Rough figures, taken from calculations and perturbed at random

silicon, In on Si's site next to interstitial Li; approximate HSE06; neutral complex dissociation energy: 1.22 eV
polar orthorhombic HfO2, Y substituting for Hf immediately neighbouring Ti on the Hf sublattice; approximate HSE06 (remark: the host may rearrange around Ti_Hf–Y_Hf(+1); the host may rearrange around Ti_Hf(+2); the host may rearrange around Y_Hf(+1)); binding energy (positive if they attract) (Fermi level at the host's own trapped hole's level): 0.63 eV
4H-SiC (P63mc), substitutional Ge on the Si site with the Ge-on-Si substitution as its nearest neighbour; approximate HSE06; binding energy (positive if they attract) (Ge_Si(0) + Ge_Si(0) → Ge_Si–Ge_Si(0)): 0.04 eV
Hf0.5Zr0.5O2 in hafnia's polar orthorhombic form, with Hf and Zr in alternate (001) planes, substitutional strontium on the hafnium sublattice beside silicon on the hafnium site; approximate HSE06 (remark: the host may rearrange around Si_Hf–Sr_Hf(0)); neutral-state association energy: 1.32 eV
bulk hexagonal BN, N at a site normally held by B directly beside the O-on-N substitution; approximate HSE06; fixed-charge binding energy (q = 0): 3.84 eV
alpha-Al2O3 (R-3c), vacancy left by a missing O atom next to one Zn atom in place of a host Al atom; approximate HSE06; fixed-charge binding energy for Zn_Al(0) + v_O(+2) → Zn_Al–v_O(+2): 1.04 eV
α-quartz SiO2, complex of the Ga-on-Si substitution and the Mg_Si substitutional defect at nearest-neighbour separation; approximate HSE06 (remark: the host may rearrange around Mg_Si(0)); charge-neutral pair binding energy: 2.34 eV
monoclinic ZrO2 (P21/c), Mg on the Zr sublattice paired with a single Ga atom replacing Zr at nearest-neighbour distance; approximate HSE06 (remark: the host may rearrange around Ga_Zr–Mg_Zr(0); the host may rearrange around Ga_Zr(+2); the host may rearrange around Mg_Zr(+2)); binding energy at E_F = the host's own trapped hole's level: 0.06 eV
monoclinic Ga2O3, vacancy of Ga next to interstitial H; approximate HSE06 (remark: v_Ga–H_i(+2) can rearrange into a lower defect; the host may rearrange around v_Ga–H_i(+2); v_Ga–H_i can rearrange into a lower defect; v_Ga(+1) can rearrange into a lower defect; the host may rearrange around v_Ga(+1); v_Ga can rearrange into a lower defect); binding energy of the pair in charge state +2: 1.38 eV